Output of a DFT surrogate (not calculations):

Calculations on tetragonal AcZnAsO (P4/nmm) with ML-HSE yield an estimated band gap of 1.2 eV. Calculations on Ge2TaO6 (C2/c) with ML-HSE yield an estimated band gap of 3.2 eV. Calculations on tetragonal Al2SSe2 (I41md) with ML-HSEsol yield an estimated band gap of 3.6 eV. With ML-HSE, we obtain for La16H26Mo2O7 (P1) an estimated band gap of 0.9 eV.